crystalline RuV on amorphous HfSiO4 with 2 O/nm² between them by ML-r2SCAN (remark: a learned potential made the glass) -> unrelaxed work of separation 1.85 J/m²
NSSc4 [C2/m], neutral vacant N site, N-rich growth conditions by ML-r2SCAN -> formation energy E_f 4.56 eV
junction between β-(AlxGa1−x)2O3 (x = 0.75) and β-AlGaO3, strained to β-Al1.25In0.25Ga0.5O3 (−201) by an ML model of a dielectric-dependent hybrid + spin-orbit coupling (remark: this method failed a lab check) -> barrier height for electrons going from β-Al1.5Ga0.5O3 to β-AlGaO3 -0.38 eV
CdF2OPb [Cmcm] by ML-r2SCAN+rVV10 -> G-modulus 24.7 GPa
CdGeP2 [I-42d], Cd migration by the interstitial mechanism, charge: 2, path: the easiest by ML-r2SCAN on a learned potential's paths -> migration energy 0.22 eV
C3H9NOSi [P-1] by ML-r2SCAN+rVV10 (remark: without LO-TO splitting) -> top zone-centre optical mode 3248 1/cm
amorphous Ge70S16Se14 by ML-r2SCAN (remark: a learned potential made the glass) -> εs 21.6
CuAu(101)–zinc tungstate (010) (wolframite structure) interface by ML-r2SCAN+rVV10 with HSE06 band edges -> ΦBn 0.89 eV